These calculated values have been blurred a little, so none is exact.

Approximate HSE06 (Ansatz, unrelaxed) predicts the energy change on segregation from the bulk for wide model 3 of the a-Ti0.50Si0.50/Si interface with Ga_Si in plane 5 (site 3, 4 Si in the first shell) to be about -0.9 eV.
Property: energy change on segregation from the bulk; system: the As-for-Si substitution at plane 5, site 1 (4-fold coordinated by Si) in a-Mo0.33Si0.67-on-Si contact sample 1; approximate r²SCAN (VASP, relaxed) value: about -0.28 eV.
The energy change on segregation from the bulk obtained with approximate r²SCAN (VASP, relaxed, k points: 3) for substitutional B on Ge site 3 (4 Ti and 3 Si neighbors) in the amorphous Ti0.50(Si,Ge)0.50 contact film on Si0.5Ge0.5 (wide sample 3) is about -0.7 eV.
In approximate r²SCAN (VASP, relaxed), the energy change on segregation from the bulk associated with wide model 3 of the a-Ti0.50Si0.50/Si interface with Al_Si in plane 5 (site 3, 4 Si in the first shell) is about -0.87 eV.
Here the energy change on segregation from the bulk for an amorphous Ti0.62Si0.38 contact on Si (sample 1) with Al in place of the Si atom at site 5 in the film (adjacent to 6 Ti and 2 Si) is given by approximate HSE06 + SOC as -1.06 eV.
Next is the Sn-for-Si substitution at plane 4, site 1 (4-fold coordinated by Si) in a-Ti0.50Si0.50-on-Si contact sample 14, where approximate r²SCAN (Ansatz, on VASP's structure) puts the energy change on segregation from the bulk at 0.3 eV.
This section concerns wide model 6 of the a-Ti0.50(Si,Ge)0.50/Si0.5Ge0.5 interface with As_Ge in plane 4 (site 6, first shell of 2 Ge and 2 Si), whose energy change on segregation from the bulk in approximate r²SCAN (VASP, unrelaxed) is about -0.78 eV.
The predicted energy change on segregation from the bulk for P for Si in plane 5 (site 2, with 4 Si as neighbours) at a contact of amorphous Ti0.33Si0.67 on Si, sample 1, using approximate r²SCAN (VASP, relaxed, force limit: 0.015, k points: 4), is about -0.29 eV.
With the approximate r²SCAN (Ansatz, on VASP's structure, spin orbit: False) functional, the energy change on segregation from the bulk for Sn for Ge in plane 1 (site 4, with 3 Ti, 2 Ge and 1 Si as neighbours) at a contact of amorphous Ti0.50(Si,Ge)0.50 on Si0.5Ge0.5, sample 9 works out to about -0.19 eV.
Turning to wide sample 1 of the a-Ti0.50(Si,Ge)0.50/Si0.5Ge0.5 contact stack with Se in place of Si in the film (site 4, coordination shell of 4 Ti, 1 Ge and 1 Si), the approximate r²SCAN (VASP, relaxed) energy change on segregation from the bulk amounts to about -2.7 eV.
The predicted energy change on segregation from the bulk for Ga for Si in the film (site 14, with 6 Ti and 2 Si as neighbours) at a contact of amorphous Ti0.33Si0.67 on Si, sample 4, using approximate r²SCAN (VASP, relaxed), is about -0.82 eV.
The energy change on segregation from the bulk obtained with approximate r²SCAN (VASP, relaxed) for the a-Ti0.33(Si,Ge)0.67/Si0.5Ge0.5 interface with Sb replacing Ge at site 7 of the amorphous film (4 Ti and 2 Ge neighbours, sample 1) is about -1.38 eV.
